At the ML model of a dielectric-dependent hybrid + spin-orbit coupling level, PbZr0.75Hf0.25O3/SrZrO3 on SrZrO3(001) (remark: this method failed a lab check) shows a conduction-band edge of SrZrO3 above that of PbZr0.75Hf0.25O3 of 1.31 eV.
According to ML-r²SCAN+U+rVV10, AgCl8MnPb2 in P-4m2 has a heat of formation of -1.20 eV per atom.